Al$_2$O$_3$–crystalline Mo$_3$Ir interface; ML-DFT (r2SCAN) (remark: a learned potential made the glass); rigid work of separation: 2.46 J m⁻²
amorphous indium-gallium-selenium (12 at.% In, 9 at.% Ga and 79 at.% Se); ML-r2SCAN with HSE06's shift (remark: a learned potential made the glass; this method failed a lab check); predicted E$_g$ (Tauc): 1.28 eV
AgSnAsSe3 in P21/m; ML-hybrid DFT (HSE06); predicted band gap E$_g$: 0.79 eV
amorphous germanium-antimony-selenium (26 at.% Ge, 15 at.% Sb and 59 at.% Se); an ML model of a learned potential; density: 4.65 g cm⁻³
NaDyTe$_4$ in P4/nbm; ML-r2SCAN and r2SCAN+rVV10; electronic part of the relative permittivity (ε$_{el}$): 10.2
1L ZrNCl/VN(100) interface; ML-r2SCAN+rVV10 with HSE06 band edges (remark: this method failed a lab check); n-type Schottky barrier: 0.09 eV
Sc$_2$S$_3$ in R$\bar{3}$m; ML-r2SCAN+rVV10; modulus of elasticity in shear: 23.3 GPa
NiCO4 in P21; ML-DFT (r2SCAN) (remark: without LO-TO splitting); top zone-centre optical mode: 1556 cm⁻¹
monolayer PbI2 on Re(0001); ML-r2SCAN+rVV10 with HSE06 band edges (remark: this method failed a lab check); n-type Schottky barrier: -0.09 eV
HfP$_2$Se$_6$ in C2; ML-r2SCAN+rVV10; m$_h$*: 1.20 m₀
NaI(110)/Te$_3$SeO$_8$(001); ML-r2SCAN+rVV10 with HSE06 band edges; valence-band offset (NaI minus Te$_3$SeO$_8$): 1.21 eV
ScPt(111)/ZnTe(110) junction, lattice match 2; ML-r2SCAN+rVV10 (remark: this method failed a lab check); interfacial work of separation: 1.45 J m⁻²
(132) Ti$_3$DyO surface in Cmcm; ML-DFT (r2SCAN); vacuum work function: 3.45 eV
(100) MnAu$_3$In surface in P2$_1$/m; ML-DFT (r2SCAN); vacuum work function: 4.52 eV
Co$_3$BeC$_2$ in Cm; ML-vdW-DF-cx; predicted band gap E$_g$: 0.00 eV
LiGe$_{14}$ZrO$_{32}$ in P1; ML-DFT (r2SCAN); formation energy per atom: -1.83 eV atom⁻¹
InAs/In$_{0.4375}$Ga$_{0.5625}$As$_{0.75}$Sb$_{0.25}$ heterojunction, (110) orientation, at the in-plane lattice constant of GaSb; ML-HSE06+SOC (remark: this method failed a lab check); valence-band offset (InAs minus In$_{0.4375}$Ga$_{0.5625}$As$_{0.75}$Sb$_{0.25}$): -0.30 eV
a-Si:H (94 at.% Si and 6 at.% H, ρ = 2.637 g/cm³); ML-r2SCAN+rVV10 (remark: a learned potential made the glass); formation energy per atom: 0.28 eV atom⁻¹
amorphous Sn0.8Nd0.2O1.9 on GaN; ML-r2SCAN with hybrid band edges (remark: a learned potential made the glass; this method failed a lab check; 4f levels left out); conduction-band offset (Sn$_{0.8}$Nd$_{0.2}$O$_{1.9}$ minus GaN): -0.78 eV
Ni$_2$B(101)/6H SiC(10$\bar{1}$0) junction; ML-r2SCAN+rVV10 (remark: this method failed a lab check); interfacial work of separation: 3.95 J m⁻²
a-Bi$_{38}$Al$_2$O$_{60}$; ML-r2SCAN+rVV10 (remark: a learned potential made the glass); modulus of elasticity in tension: 41.3 GPa
double-layer CS; ML-r2SCAN+rVV10 (remark: this method failed a lab check); work of adhesion: 0.221 J m⁻²
Sr$_3$Cr$_2$O$_8$ in C2; ML-r2SCAN+U; modulus of elasticity in shear: 38.8 GPa
Ta$_2$Ru$_4$SnGe in I$\bar{4}$3m; ML-DFT (r2SCAN); plasma frequency: 1.91 eV
CaSn$_2$F$_6$ in P$\bar{1}$, tin-site antimony; ML-r2SCAN+rVV10 with HSE06 band edges (remark: further charges may be stable); E(0/+1) - E$_{VBM}$: 3.01 eV
HfW$_2$O$_6$ in I4$_1$32; ML-DFT (r2SCAN); predicted band gap E$_g$: 0.25 eV
Cs$_{11}$O$_3$Te$_2$ in R$\bar{3}$c, neutral oxygen vacancy, in the oxygen-rich limit; ML-DFT (r2SCAN); defect formation enthalpy ΔH$_f$: 3.24 eV
ZnSnP$_2$ in I$\bar{4}$2d, interstitial zinc (Zn$_{\mathrm{i}}$) diffusion, ion charge: 2, path: the easiest; ML-r2SCAN on a learned potential's paths; barrier height for migration: 0.56 eV
C5H6RhN3O2 in P-1; ML-r2SCAN+rVV10; bulk modulus: 20.0 GPa
Zr$_5$Ge$_3$ contact on CdSe(0001); ML-r2SCAN with HSE06 band edges (remark: this method failed a lab check); n-type Schottky barrier: -0.54 eV
a-SiN:H (27 at.% Si, 44 at.% N and 29 at.% H, ρ = 2.855 g/cm³); ML-r2SCAN+rVV10 (remark: a learned potential made the glass); modulus of elasticity in tension: 223 GPa
V$_3$O$_2$ in C2/m; ML-r2SCAN+rVV10; modulus of elasticity in shear: 111 GPa